Estimated by a model fitted to DFT

{"formula": "tetragonal TiAl3(001)/orthorhombic BaPd(111) stack", "xc": "estimated r2SCAN+rVV10", "work per unit area to separate the interface into two free surfaces [J m⁻²]": 2.3}
{"formula": "tetragonal MoSi2(110)/α-MoB(001) stack", "xc": "estimated r2SCAN+rVV10", "work per unit area to separate the interface into two free surfaces [J m⁻²]": 4.2}
{"formula": "Y(0001) on TaN-ended TaN(11−21) (ε-TaN structure)", "xc": "estimated r2SCAN+rVV10", "remark": "this method has passed no lab check, and failed one on pairs that react", "reversible work per unit area to separate the interface into two free surfaces [J m⁻²]": 3.3}
{"formula": "tetragonal ZrSiS(001)/orthorhombic Ba2ZnBi2(010) stack", "xc": "estimated r2SCAN+rVV10", "remark": "this method failed a lab check: work of separation", "work per unit area to separate the interface into two free surfaces [J m⁻²]": 0.7}
{"formula": "fcc Pt(111)/B2 TbMg(100) stack", "xc": "estimated r2SCAN+rVV10", "work per unit area to separate the interface into two free surfaces [J m⁻²]": 4.7}
{"formula": "Fm-3m Ag(111) on Cmcm SrSn(111)", "xc": "estimated r2SCAN+rVV10", "work per unit area to separate the interface into two free surfaces [J m⁻²]": 1.4}
{"formula": "rutile-structured MgF2(110)/Ca(111) interface", "xc": "estimated r2SCAN+rVV10", "remark": "this method failed a lab check: a work of adhesion's change between two substrates", "reversible work per unit area to separate the interface into two free surfaces [J m⁻²]": 0.7}
{"formula": "P63/mmc Dy(0001) on R-3m RbYS2(0001)", "xc": "estimated r2SCAN+rVV10", "remark": "this method failed a lab check: work of separation", "work per unit area to separate the interface into two free surfaces [J m⁻²]": 0.6}
{"formula": "hexagonal LaGa2(0001)/orthorhombic InSbS3(001) stack", "xc": "estimated r2SCAN+rVV10", "remark": "this method failed a lab check: work of separation", "work per unit area to separate the interface into two free surfaces [J m⁻²]": 2.4}
{"formula": "Pm-3m SrMg(100) on Fm-3m PbTe(100)", "xc": "estimated r2SCAN+rVV10", "remark": "this method failed a lab check: work of separation", "work per unit area to separate the interface into two free surfaces [J m⁻²]": 1.1}
{"formula": "rhombohedral La4Ti3O12(10-14)/rhombohedral NaTmS2(10-14) stack", "xc": "estimated r2SCAN+rVV10", "work per unit area to separate the interface into two free surfaces [J m⁻²]": 0.9}
{"formula": "orthorhombic KCuO2(110)/tetragonal MgSiAs2(100) stack", "xc": "estimated r2SCAN+rVV10", "work per unit area to separate the interface into two free surfaces [J m⁻²]": 1.2}